Approximate values from a learned model for possibly hypothetical materials

[ML-RPBE] Rh5Mo4Al(20-1) (space group C2/m): DFT-RPBE adsorption energy E_ads of O = -0.91 eV
[ML-r²SCAN+rVV10] BaHgAsTe4 (space group P4/nbm): predicted Eg = 0.00 eV
[ML-hybrid DFT (HSE06)] amorphous Sb12Si3As76Ga9 (remark: a learned potential made the glass): predicted band gap Eg excluding band-tail states = 1.60 eV
[ML-DFT (r2SCAN)] a-SiO2/YO_x/a-HfO2 (remark: a learned potential made the glass; this method failed a lab check; the HfO2 is largely crystalline): threshold-voltage change (ΔVTH) = -0.389 V
[ML-r²SCAN+rVV10] Ca2Th5P6At2F4(0001) (space group R-3m): surface energy per unit area = 0.15 J/m²
[ML-r²SCAN+rVV10] amorphous B57Ba31Al12 oxide (remark: a learned potential made the glass): dens. = 3.70 g/cm³
[ML-DFT (r2SCAN)] Zn2Co3Si4Sn3 (space group R3m): predicted Eg = 0.00 eV
[ML-r²SCAN+rVV10 with HSE06 band edges] PbFCl-type LaSF(001)/cubic GeTe(100) interface: valence band offset (LaSF relative to GeTe) = -2.63 eV
[ML-DFT (r2SCAN)] a-Si0.45Al0.3Ta0.25OxNy (N/(N+O) = 0.07) (remark: a learned potential made the glass): predicted Eg (with band tails) = 3.25 eV
[ML-DFT (r2SCAN)] Nb2IrGe2 (space group Immm): bulk elastic modulus = 210 GPa
[ML-r²SCAN+rVV10] amorphous Ga96In4 oxide (remark: a learned potential made the glass): dens. = 5.33 g/cm³
[ML-r²SCAN+rVV10] a-Ge32Se29Te39 (remark: a learned potential made the glass): Young's modulus = 19.4 GPa
[ML-HSE06 + spin-orbit coupling] AlGaAs (Al content 12.5%)/AlAs heterojunction on InP(001) (remark: this method failed a lab check): conduction band offset (AlAs relative to Al0.125Ga0.875As) = 0.28 eV
[ML-r²SCAN+rVV10] L12 TmIn3(100)/layered hexagonal MgMoN2(0001), fit 2 (remark: this method failed a lab check): work of separation per unit area = 1.83 J/m²
[ML-DFT (r2SCAN)] Nd4Al2O9 (space group P21/c), temperature: 300: directionally averaged lattice thermal conductivity κl at 300 K for a monoisotopic composition (Peierls–Boltzmann equation, r2SCAN) = 2.34 W m-1 K-1
[ML-DFT (r2SCAN)] Hf3Ti4In3O17 (space group P63mc): formation energy = -3.00 eV per atom
[ML-HSE06 + spin-orbit coupling] InGaAs (In content 25%)/Zn0.5Mg0.5S0.5Se0.5 heterojunction on InP(110) (remark: this method failed a lab check): valence band offset (In0.25Ga0.75As relative to Zn0.5Mg0.5S0.5Se0.5) = 1.54 eV
[ML-DFT (r2SCAN)] Sc3Co8In (space group P3m1): bulk elastic modulus = 138 GPa
[ML-DFT (r2SCAN)] Al12Co65Si12Ta11 metallic glass (remark: a learned potential made the glass): dens. = 8.99 g/cm³
[ML-DFT (r2SCAN)] Mg2GeSe2S2 (space group C2/c), at 300 K: isotope-pure lattice thermal conductivity (LTC) = 3.16 W m-1 K-1
[ML-r²SCAN+U+rVV10] ZrNiSnMoO9 (space group P-3m1): electron effective mass m* = 1.40 m₀
[ML-DFT (r2SCAN)] Sr2Ta2O7 (strontium pyrotantalate) (space group C2/m): effective mass of a hole (m*h) = 2.84 m₀
[ML-r²SCAN+rVV10 with HSE06 band edges] Pnma BaCO3(101) on P63/mmc CuScO2(11-20): valence band offset (BaCO3 relative to CuScO2) = -2.43 eV
[ML-r²SCAN, quasi-harmonic to first order] Hf5Ti3Ni3Ru4 (space group I4/mmm): average linear CTE at 300 K (r2SCAN) = 7.7 10⁻⁶/K
[ML-r²SCAN+rVV10] Sn(CO3)2 (stannic carbonate) (space group Pa-3): G-modulus = 25.0 GPa
[ML-DFT (r2SCAN)] CsRhTh2Te4 (space group R-3m): G-modulus = 15.1 GPa
[ML-DFT (r2SCAN)] CaCoIrAs2 (space group I-4m2): ħω_p = 3.29 eV
[ML-DFT (r2SCAN)] Ca5Au3 on InAlAs2(001): interface energy per unit area = -0.96 J/m²
[ML-DFT (r2SCAN)] a-Zn0.83B0.17OxNy (N/(N+O) = 0.31) (remark: a learned potential made the glass): dielectric constant κ (static) = 12.0
[ML-r²SCAN+rVV10] amorphous SrO/ZrO2/Nb2O5-doped HfO2 (12.7 mol% SrO, 6.3 mol% ZrO2 and 5.8 mol% Nb2O5) (remark: a learned potential made the glass): formation energy = -3.61 eV per atom
[ML-HSE06 + spin-orbit coupling] ZnMgTe (Zn content 93.75%)/Zn0.0625Mg0.9375S0.4375Te0.5625 heterojunction on ZnTe(110) (remark: this method failed a lab check): conduction band offset (Zn0.0625Mg0.9375S0.4375Te0.5625 relative to Zn0.9375Mg0.0625Te) = -0.14 eV
[ML-DFT (r2SCAN)] Nb18Ge3Mo15Pd14Au4(0001) (space group P-3m1): electron work function = 4.73 eV